Surrogate-model predictions

A N_O substitution beside As on the O site in monoclinic ZrO2 was studied in ML-predicted HSE06 (remark: shallow levels aren't counted), where its thermodynamic charge transition level (+4/+2) from the valence band equals 2.11 eV.
Within ML-r2SCAN, Ta interstitial carrying total charge +5 in La2O3 (hexagonal) is found to have a long-range migration barrier of 1.83 eV.
The first-neighbour pair formed by substitutional Sr on the Si site and C at a site normally held by Si in α-quartz SiO2 was studied in ML-HSE06, where its binding energy (attraction positive) for C_Si(0) + Sr_Si(-2) → C_Si–Sr_Si(-2) equals 1.33 eV.
Within ML-HSE06, the C_O-H_i complex in cassiterite (SnO2) is found to have a binding energy of the complex formed via C_O(+2) + H_i(+1) → C_O–H_i(+3) of -0.14 eV.